Calculated results with some random noise added

crystal; space group; case; functional; remark; result
wurtzite gallium(III) nitride; P63mc; interstitial Zr (Zr_i) diffusion, +4 charge state; approximate r²SCAN; In r2SCAN a form with the displaced host atom further from the guest, or the host further rearranged, lies up to 0.2 eV below the lowest compact form; migration barrier within the (0 0 1) plane 1.62 eV
CaF2; Fm-3m; Na on Ca's site next to interstitial H; approximate HSE; -; complex binding energy (energy cost of separating the pair) for Na_Ca^1- + H_i^1+ → (Na_Ca–H_i)^0 1.11 eV
cubic BAs; F-43m; As on B's site next to Si on B's site; approximate HSE; -; triple donor level (3+/2+) above E_v 0.56 eV
3C-silicon carbide; -; V_C–V_C; approximate HSE; -; transition level (4+/3+) above E_v 0.5 eV
β-gallia; C2/m; interstitial S (S_i) diffusion, neutral; approximate r²SCAN; -; migration barrier along [0 1 0] 0.48 eV
ordered Hf0.5Zr0.5O2; Pc; Y_Zr–Ta_Hf, an ordered alloy; approximate HSE; "some electrons of Ta_Hf–Y_Zr(-3) may be the host's own; some electrons of Ta_Hf–Y_Zr(-4) may be the host's own"; transition level (3−/4−) above E_v 5.02 eV
HfSiO4; I41/amd; Al on Si's site next to a vacancy of O; approximate HSE; -; complex binding energy (energy cost of separating the pair) for E_F at midgap 0.18 eV
HfO2 (hafnium dioxide); Pca21; N_O–Al_Hf; approximate HSE; -; transition level (1+/1−) above E_v 2.32 eV
θ-aluminium oxide; C2/m; interstitial Ni (Ni_i) diffusion, +2 charge state, unpaired electrons: 2; approximate r²SCAN; -; migration barrier along [0 1 0] 0.43 eV
bixbyite indium sesquioxide; -; N_O–Mg_In; approximate HSE; -; complex binding energy (energy cost of separating the pair) for Mg_In^1- + N_O^2+ → (Mg_In–N_O)^1+ 1.79 eV
ZB gallium(III) arsenide; -; Zn_Ga–Mg_Ga; approximate HSE; Mg_Ga–Zn_Ga(-1) may not be converged; complex binding energy (energy cost of separating the pair) for neutral defects 0.02 eV
wurtzite aluminum nitride; P63mc; Zr_Al–C_N; approximate HSE; -; complex binding energy (energy cost of separating the pair) for C_N^1- + Zr_Al^1+ → (C_N–Zr_Al)^0 0.82 eV
α-quartz germanium oxide; -; H_i–Y_Ge; approximate HSE; -; donor level (1+/0) above E_v 1.33 eV
rutile SnO2; P42/mnm; Ga on Sn's site next to In on Sn's site; approximate HSE; -; complex binding energy (energy cost of separating the pair) for Ga_Sn^1- + In_Sn^1- → (Ga_Sn–In_Sn)^2- -0.28 eV
zinc-blende InP; F-43m; vacancy of In next to a vacancy of P; approximate HSE; -; transition level (0/2−) above E_v 1.08 eV
monoclinic ZrO2; P21/c; interstitial O next to interstitial O; approximate HSE; O_i–O_i(0) is lower with its parts further apart; transition level (0/2−) above E_v 2.47 eV